# Surrogate-model predictions for known or invented materials (not first-principles results)

[ML-r²SCAN+rVV10 with HSE06 band edges] CsCoScSe3 (Cmcm), Bi on Se's site, in the growth that favours it most (remark: further charges may be stable): formation energy with Fermi level in mid gap = 1.75 eV
[ML-r²SCAN with HSE06 band edges] Pb2ZrTiO6 (R3m, rhombohedral), O vacancy, under the most favorable growth conditions for the defect (remark: further charges may be stable): formation energy with Fermi level in mid gap = 0.68 eV
[ML-r²SCAN with HSE06 band edges] MgSe (Fm-3m, cubic), Se-site N, under the most favorable growth conditions for the defect (remark: further charges may be stable): formation energy with Fermi level in mid gap = 1.48 eV
[an ML model of the study of a defect (r²SCAN, against HSE06's band edges)] CaMgTi2O6 (R3, rhombohedral), interstitial Ni (remark: further charges may be stable): defect's formation energy in mid-gap, under the growth that favours it = 0.45 eV
[ML-r²SCAN+rVV10 with HSE06 band edges] MgZnS2 (P-4m2, tetragonal), Mg-on-Zn antisite, under the most favorable growth conditions for the defect (remark: further charges may be stable): formation energy with Fermi level in mid gap = -0.02 eV
[ML-r²SCAN+rVV10 with HSE06 band edges] Mg2HgCdSe4 (I-42m, tetragonal), Mg-site Mo, under the most favorable growth conditions for the defect (remark: further charges may be stable): formation energy with Fermi level in mid gap = 2.03 eV
[ML-r²SCAN+rVV10 with HSE06 band edges] As2S3 (P21/c, monoclinic), As-site N, under the most favorable growth conditions for the defect (remark: further charges may be stable): formation energy with Fermi level in mid gap = 1.97 eV
[an ML model of the study of a defect (r²SCAN, against HSE06's band edges)] Ag3AsS4 (Pmn21), interstitial H (remark: further charges may be stable): defect's formation energy in mid-gap, under the growth that favours it = 1.13 eV
[ML-r²SCAN with HSE06 band edges] WO3 (P21/c, monoclinic), W-site Ni, under the most favorable growth conditions for the defect (remark: further charges may be stable): formation energy with Fermi level in mid gap = 4.40 eV
[ML-r²SCAN with HSE06 band edges] Ra9B3Sb2AsO9 (F-43m), As vacancy, in the growth that favours it most (remark: further charges may be stable): formation energy with Fermi level in mid gap = 0.49 eV
[ML-r²SCAN with HSE06 band edges] BaCaSiO4 (P3, trigonal), Si self-interstitial, under the most favorable growth conditions for the defect (remark: further charges may be stable): formation energy with Fermi level in mid gap = 3.12 eV
[ML-r²SCAN with HSE06 band edges] Zn4SeS3 (R3m, rhombohedral), Se vacancy, under the most favorable growth conditions for the defect (remark: further charges may be stable): formation energy with Fermi level in mid gap = 1.64 eV